A fitted model's guesses for materials that may not exist (not simulated directly):

Calculations on CdS(000-1) contacted by Ni₄B₃ with ML-r²SCAN yield an areal energy density of the interface of 1.3 J m⁻².
Calculations on β-Al1.5In0.25Ga0.25O3/β-Al1.25In0.25Ga0.5O3 on β-Al0.5Ga1.5O3(001) with an ML model of a dielectric-dependent hybrid + SOC (remark: this method failed a lab check) yield a conduction band offset ΔEc (positive if lower in β-Al₁.₅In₀.₂₅Ga₀.₂₅O₃) of -0.2 eV.
Calculations on Pt₂PdCu₆Se₃S₆ (Pmm2) with ML-GGA-PBEsol yield a formation energy of -0.3 eV per atom.
Calculations on a-SiO₂/(Ho,In)Ox/a-HfO₂ (Ho:In = 50:50 in the interlayer) with ML-r²SCAN (remark: a learned potential made the glass; this method failed a lab check; the HfO2 is largely crystalline) yield a gate threshold voltage shift of -0.23 V.
Calculations on amorphous Si₀.₇₃La₀.₂₇O₁.₃₁N₀.₃₇ with an ML model of a learned potential yield a volumetric mass density of 3.7 g/cm^3.
With ML-RPBE, we obtain for a (112) slab of ordered Mg₆Cd₄.₅Hg₀.₅In (I4/mmm) a RPBE adsorption energy of H of 0.1 eV.
Calculations on AgCu₂Cr₂Y₄S₁₂ (I4/m) with ML-r2SCAN+rVV10 yield a B0 of 85 GPa.
With ML-r²SCAN, we obtain for TiCu2Ag6Ir4 (Cmm2) a formation energy of -0.1 eV per atom.
With ML-HSE06 + SOC, we obtain for the CdSe/In₀.₀₆₂₅Al₀.₇₅Ga₀.₁₈₇₅As₀.₁₂₅Sb₀.₈₇₅ interface, pseudomorphic on GaSb(001) (remark: this method failed a lab check) a conduction band offset ΔEc (positive if lower in CdSe) of 1.2 eV.
With ML-r2SCAN+rVV10, we obtain for InAs(111)A on top of Te₃SeO₈(001) (remark: this method failed a lab check) a separation work of 0.4 J m⁻².
Calculations on Ca_{La} in LaSF (P6₃/mmc) (defect formation energy minimized over growth conditions) with ML-r2SCAN with HSE06 band edges (remark: further charges may be stable) yield a defect formation energy at mid-gap of 0.9 eV.
With ML-r²SCAN, we obtain for Pd₄Nb₅ (I4/mmm) a shear modulus G of 62 GPa.
Calculations on a (01-18) slab of Sc₅MgO₈ (R-3m) with ML-r²SCAN yield a surface energy γ of 1.2 J m⁻².
With ML-r2SCAN+U, we obtain for a (10-12) slab of Mg₈UO₃₂S₇ (P312) (from the bulk band edges) a valence band maximum below the vacuum level of 8.2 eV.
With ML-RPBE, we obtain for a (0001) slab of AlBe₄Pt (P-6m2) a RPBE adsorption energy of H of -0.5 eV.
Calculations on 1L-PtTe₂ contacted by Mo(100) with ML-r2SCAN+rVV10 yield a work per unit area to rigidly separate the interface of 2.9 J m⁻².
Calculations on BAs(001) contacted by Zr₂Si with ML-r2SCAN with HSE06 band edges (remark: this method failed a lab check) yield an electron barrier height of 1.1 eV.
With an ML model of a learned potential, we obtain for amorphous Sc₂O₃-doped SiO₂ (4.2 mol% Sc₂O₃) a volumetric mass density of 2.2 g/cm^3.
With ML-r²SCAN, we obtain for ordered Sr₀.₅Ca₁.₅Sc₂V₃Fe (R-3m) a shear modulus G of 22 GPa.
With ML-r²SCAN, we obtain for TaInS₂ (P-6m2) (remark: without LO-TO splitting) a highest-frequency Γ mode without LO–TO splitting of 400 cm^-1.
Calculations on Ga₃K₂F₉ (C2/m) with ML-r²SCAN yield a r2SCAN high-frequency relative permittivity of 2.3.
Calculations on amorphous Zr62Co28Ti10 oxynitride with 50% N with ML-r2SCAN+rVV10 (remark: a learned potential made the glass) yield a formation energy of -2.2 eV per atom.
Calculations on Mg_{Ga} in ordered In₀.₇₅Ga₀.₂₅N (P-43m) with ML-DD-RSH-CAM (remark: further charges may be stable) yield an acceptor ionization energy (0/−) of 0.1 eV.
Calculations on Ca6HfTi2O12 (P1) with ML-HSE06 yield an electronic dielectric constant of 3.9.